Estimated by a model fitted to DFT

Crystal  Method  Remark  Separation work [J m-2]
film of Ba2Bi2O5(100) on InS(100)  ML-r2SCAN+rVV10  -  0.4
Cmcm ZrSi(001) on R-3m YOF(01-12)  ML-r2SCAN+rVV10  this method failed a lab check: work of separation  1.2